According to ML-HSE06, Ta4Sr5O15 [P-3m1] (remark: without LO-TO splitting) has a highest-frequency Γ mode without LO–TO splitting of 907 cm^-1.
According to ML-r2SCAN, In2Ni6C [P4/mmm] has a shear elastic modulus of 63 GPa.
At the ML-r2SCAN+rVV10 level, W2FeAl5 [P-4m2] shows a formation energy of -0.10 eV per atom.
At the ML-r2SCAN+rVV10 with HSE06 band edges level, Cmcm InVO4(010) on Fdd2 TiP2S6(110) shows an E_v(film) - E_v(substrate) of -2.19 eV.
According to ML-r2SCAN with HSE06 band edges, a film of Ti3Pt on diamond (111) (remark: this method failed a lab check) has an n-type barrier height of 3.85 eV.
At the ML-r2SCAN level, ordered La3As2Br0.5Cl0.5O7 [Cm] (300 K) shows an isotopically pure lattice thermal conductivity of 1.53 W/(m K).
According to ML-r2SCAN, Fe2CrTh3B12 [Fmm2] has a shear elastic modulus of 178 GPa.
At the ML-r2SCAN level, IrMg4O6 (01-12) [R-3c] shows a work function of 4.00 eV.
According to an ML model of the study of adsorption in HSE06+D4 (starting from r2SCAN's structures), SnCo2Mg (110) [Fm-3m] has a C adsorption energy (HSE06+D4) of 1.43 eV.
According to ML-r2SCAN, TiGe [Pnma] has an electrical resistivity at 300 K of 31.0 micro-ohm cm.
According to ML-r2SCAN with hybrid band edges, a-In0.7Ta0.3O1.8/4H-SiC (remark: a learned potential made the glass; this method failed a lab check) has a conduction band offset (insulator minus the semiconductor) of -1.39 eV.
At the ML-HSE06 level, AgAcO2 [P6_3/mmc] shows an optical dielectric constant of 3.82.